Rough figures, taken from calculations and perturbed at random.

If approximate HSE06 is used for C on Al's site next to Cl on O's site in α-Al2O3 (R-3c) (remark: C_Al–Cl_O can rearrange into a lower defect), the resulting binding energy (positive if they attract) (Fermi level at mid-gap) is 0.73 eV.
For the (C_{O} + W_{In}) complex in bixbyite In2O3 (remark: C_O–W_In(+6) has rearranged away from the named sites; the host may rearrange around C_O–W_In(+6); C_O–W_In(+6) may not be converged; the host may rearrange around C_O(+4); a level of C_O–W_In may be missing), the binding energy (positive if they attract) (C_O(+4) + W_In(+3) + e⁻ → C_O–W_In(+6)) at the approximate HSE06 level of theory is -2.3 eV.
Approximate HSE06 | a vacancy of As next to a vacancy of B in cubic BAs (F-43m) (remark: v_As–v_B(-1) can rearrange into a lower defect; v_As–v_B can rearrange into a lower defect; v_As(0) can rearrange into a lower defect) | binding energy (positive if they attract) (Fermi level at mid-gap) | about 2.34 eV
We report the approximate HSE06 binding energy (positive if they attract) (Ga_Al(0) + O_i(0) → Ga_Al–O_i(0)) for the (Ga_{Al} + O_{i}) complex in sapphire (Al2O3) as about -0.2 eV.
For a system consisting of Zn on Al's site next to a vacancy of Al in alpha-Al2O3 (R-3c) (remark: Zn_Al–v_Al(0) can rearrange into a lower defect; Zn_Al–v_Al can rearrange into a lower defect; the host may rearrange around v_Al(+1); v_Al can rearrange into a lower defect), the approximate HSE06 binding energy (positive if they attract) (Zn_Al(-1) + v_Al(+1) → Zn_Al–v_Al(0)) is 0.63 eV.
What does approximate PBE0 give for the binding energy (positive if they attract) (Ta_Zr(+1) + O_i(-2) → Ta_Zr–O_i(-1)) of the (Ta_{Zr} + O_{i}) complex in m-ZrO2? about 0.5 eV.
The approximate HSE06 binding energy (positive if they attract) (C_O(+5) + W_Hf(+2) → C_O–W_Hf(+7)) for the (C_{O} + W_{Hf}) complex in monoclinic HfO2 (P2_1/c) (remark: the host may rearrange around C_O–W_Hf(+7); C_O–W_Hf(+7) may not be converged; C_O–W_Hf can rearrange into a lower defect) is about -0.95 eV.
Approximate HSE06 | the (F_{O} + N_{O}) complex in C-type Y2O3 | binding energy (positive if they attract) (Fermi level at mid-gap) | 0.19 eV
For the (B_{Si} + F_{i}) complex in 4H-SiC (P6_3mc) (remark: B_Si–F_i can rearrange into a lower defect), the approximate HSE06 binding energy (positive if they attract) (B_Si(-1) + F_i(+1) → B_Si–F_i(0)) is 1.5 eV.
The approximate HSE06 value of the binding energy (positive if they attract) (Fermi level at the conduction band's bottom) for the (Sc_{Hf} + Y_{Hf}) complex in HfO2 (Pca2_1) is about -0.20 eV.
With the approximate r²SCAN functional, the binding energy (positive if they attract) (N_C(+1) + O_C(0) → N_C–O_C(+1)) for the (N_{C} + O_{C}) complex in diamond (C) works out to about 3.23 eV.
The short answer is that the approximate PBE0 binding energy (positive if they attract) (Zn_Al(0) + H_i(+1) → Zn_Al–H_i(+1)) for the (Zn_{Al} + H_{i}) complex in sapphire (Al2O3) is 0.4 eV.
When the (Sc_{Hf} + F_{i}) complex in monoclinic HfO2 (remark: the host may rearrange around Sc_Hf–F_i(-1); Sc_Hf–F_i can rearrange into a lower defect; the host may rearrange around F_i(0); F_i can rearrange into a lower defect) is treated with approximate HSE06, the binding energy (positive if they attract) (Sc_Hf(-1) + F_i(0) → Sc_Hf–F_i(-1)) is about 0.49 eV.
The approximate PBE0 binding energy (positive if they attract) (Sc_Mg(+1) + v_O(+2) → Sc_Mg–v_O(+3)) for the (Sc_{Mg} + Va_{O}) complex in periclase (MgO) is -0.5 eV.
For the binding energy (positive if they attract) (Sn_Si(0) + Sn_Si(0) → Sn_Si–Sn_Si(0)) for the (Sn_{Si} + Sn_{Si}) complex in diamond cubic Si, the approximate r²SCAN value is -0.38 eV.
The binding energy (positive if they attract) (In_Ga(0) + Ga_i(+1) → In_Ga–Ga_i(+1)) that approximate r²SCAN assigns to In on Ga's site next to interstitial Ga in wurtzite GaN (P63mc) is about 0.5 eV.
